A fitted model's guesses

1L MoS2 on a VN(100) electrode
functional: ML-r2SCAN+rVV10
unrelaxed work of separation: 0.7 J/m²

1L WSi2N4 on a TiC(100) electrode
functional: ML-r2SCAN+rVV10
unrelaxed work of separation: 0.4 J/m²

1L TiS3 on a NiSi2(111) electrode
functional: ML-r2SCAN+rVV10
unrelaxed work of separation: 0.6 J/m²

1L TiS3 on a Pd(111) electrode
functional: ML-r2SCAN+rVV10
unrelaxed work of separation: 1.7 J/m²

1L MoS2 on a Cu(100) electrode
functional: ML-r2SCAN+rVV10
unrelaxed work of separation: 1.1 J/m²

1L GeSe on a RuAl(110) electrode
functional: ML-r2SCAN+rVV10
unrelaxed work of separation: 3.1 J/m²

monolayer MoSSe (Se side down) on MoSi2(110)
functional: ML-r2SCAN+rVV10
unrelaxed work of separation: 0.8 J/m²

1L MoSe2 on a VS2 electrode
functional: ML-r2SCAN+rVV10
unrelaxed work of separation: 0.4 J/m²

monolayer BiOCl on Sc(0001)
functional: ML-r2SCAN+rVV10
unrelaxed work of separation: 5.4 J/m²

monolayer WS2 on Y(10-10)
functional: ML-r2SCAN+rVV10
unrelaxed work of separation: 1.8 J/m²

monolayer antimonene on NiSi2(111)
functional: ML-r2SCAN+rVV10
unrelaxed work of separation: 0.8 J/m²

1L ZrSe2 on a Rh(110) electrode
functional: ML-r2SCAN+rVV10
unrelaxed work of separation: 1.8 J/m²